{"compound": "CoV2O4", "space_group": "C2/m", "system": "(20-1) surface plane", "method": "ML-r²SCAN", "ionization potential [eV]": 3.9}
{"compound": "ThGa2", "space_group": "I4/mmm", "method": "ML-r2SCAN+rVV10", "shear modulus [GPa]": 60}
{"compound": "MgCu2 on a Si(100) substrate, with segregated P", "method": "ML-r²SCAN", "interface energy [J/m²]": 0.6}
{"compound": "PbTi3O7", "space_group": "P2_1/m", "system": "interstitial H (H(i)), in the growth that favours it most", "method": "ML-r2SCAN with HSE06 band edges", "remark": "further charges may be stable", "formation energy with Fermi level in mid gap [eV]": 0.3}